According to ML-DFT-r2SCAN, Ni13Ir8Al2C6 (Fm-3m) has a rigidity modulus of 88 GPa.
At the ML-r2SCAN+rVV10 level, a two-layer La₂PCl₂ slab (remark: this method failed a lab check) shows a work of separation of 0.212 J m-2.
According to ML-DFT-HSE06, a sulfur-on-phosphorus substitution in Cd₂GeP₄ (Pnma) (remark: further charges may be stable) has an E(0/+) - E_VBM of 1.23 eV.
According to ML-DFT-r2SCAN, SrHg₂As₂ (P4/nmm) has a bulk elastic modulus of 53 GPa.
According to ML-DFT-r2SCAN, amorphous S89B11 oxide (remark: a learned potential made the glass) has a static dielectric constant of 5.79.
At the ML-r2SCAN+rVV10 with HSE06 band edges level, I4/mmm NbPd₃ (112) on an I4̄ boron phosphate (100) substrate (remark: this method failed a lab check) shows an electron barrier height of 3.15 eV.
According to ML-DFT-r2SCAN, NbRu on amorphous HfO2 with 2 O/nm² between them (remark: a learned potential made the glass; this method failed a lab check) has an EWF of 4.14 eV.
At the ML-r2SCAN+rVV10 level, a (101̄7)-oriented surface of Sc₂GeTe (R3̄m) shows a surface energy σ of 0.96 J m-2.